Formula & Symmetry & Method & Result \\
\hline
KLiTe & P4/nmm, #129 & ML-r2SCAN & clamped-ion permittivity ε_∞ computed with the r2SCAN functional 4.13 \\
La4Mg2ScSi3B3O20 & P222_1, #17 & ML-HSE06 & ε_∞ 3.29 \\
Ni2ZrMnO6 & Ama2 & ML-r2SCANh & ε_∞ 5.77 \\
lanthanum titanium trioxide & Pnma, #62 & ML-HSE06 & ε_∞ 5.16 \\
Ba5GeSb5Te6As & Pm, #6 & ML-HSE06 & ε_∞ 12.0 \\
Ca3ZnO4 & Cmmm, #65 & ML-r2SCAN & ε_∞ 3.86 \\
La5O5(O2)3 & Cm & ML-r2SCAN & ε_∞ 4.79 \\
Mg3CdO4 & Pmmm & ML-HSE06 & ε_∞ 3.45 \\
Co4Tm2S13 & P1 & ML-HSE06 & ε_∞ 9.2 \\
Na4GeO3 & Cc, #9 & ML-r2SCAN & clamped-ion permittivity ε_∞ computed with the r2SCAN functional 3.16 \\
K3Fe2GaO6 & P2_1, #4 & ML-r2SCAN & clamped-ion permittivity ε_∞ computed with the r2SCAN functional 3.39 \\
In2GeMoO8 & I-4, #82 & ML-HSE06 & ε_∞ 4.68 \\